Rough figures, taken from calculations and perturbed at random

- m-HfO2, first-neighbour pair formed by an interstitial Li atom and a single Ca atom replacing Hf: approximate HSE06 (remark: the host may rearrange around Ca_Hf–Li_i(+1)) E_C − ε(+1/-1) 4.59 eV
- zinc-blende SiGe (F-43m), B_Ge-V_Ge pair, an ordered alloy: approximate HSE06 (remark: B_Ge–v_Ge(0) can rearrange into a lower defect; B_Ge–v_Ge(-1) can rearrange into a lower defect) 0/-1 level below the conduction band minimum 0.8 eV
- 2H-MoS2 (P63/mmc), nearest-neighbour pair of the N_S substitutional defect and the C_S substitutional defect: approximate HSE06 (remark: C_S–N_S(-3) has its parts in two layers; at or just beyond a band edge in HSE06) -1/-3 thermodynamic level below the CBM 0.41 eV
- alpha-Al2O3, F_O-Ga_Al complex: approximate HSE06 +1/-1 transition level relative to the CBM (downward) 1.23 eV